Estimates, from a fitted model

Columns: ML-estimated formation enthalpy [eV/atom]; ML-estimated Debye temperature [K]
SnC = 0.49, 465
Nb2Sr = 0.16, 205
ZnBa3B8F32 = -3.3, 261
CuP3 = -0.16, 431
AsNO = -0.47, 344
YbLu3O6 = -3.9, 386
Mn2Bi2O7 = -1.6, 376
Sr2ScHfF11 = -4.2, 352
OsLu = -0.33, 246
TeW3 [No. 139] = 0.21, 200
Sc4NaTe6HSe = -1.3, 205
Na5Sb3 = -0.46, 196
MoBi6Se12 = -0.31, 157
Cd2K2Br3Cl3 = -1.6, 176
ScO2 = -3.3, 685
TeI2 = -0.09, 113
Cu2AlCs4F11 = -2.9, 216
Si0.15S2Sn0.88 = -0.54, 221
Ni2TbNaGe2F16 = -2.9, 355
AuLiBr4 = -0.71, 125
FeC2 = 0.31, 750
TiSe0.8S1.2 = -1.4, 275
Cd2MoS4 = -0.68, 229
Zr0.67Ti0.33Br3.23 = -1.6, 137
HoH3F6 = -2.8, 305
Yb4P3 [I-43d] = -1.4, 253
Sr2Li3 = -0.02, 198
CaAl1.95Sn0.05 = -0.36, 442
TiLiO3 = -2.9, 645
GeSO = -1.2, 300
Sr2CsBr5 = -2.4, 144
Cs3LiMo2O8 = -2.3, 205